Crystal, Space group, Method, Estimated VBM–CBM gap [eV]
GeSi11C12, No. 157, ML-HSE06, 3.05